# Predictions of a model fitted to DFT

We ran ML-r²SCAN+rVV10 on double-layer GeSb$_2$Te$_4$ (remark: this method failed a lab check) and found that its work of separation is 0.328 J/m2.
We ran ML-r²SCAN+rVV10 on amorphous Y62N28Ti10 oxide (remark: a learned potential made the glass) and found that its modulus of elasticity is 102 GPa.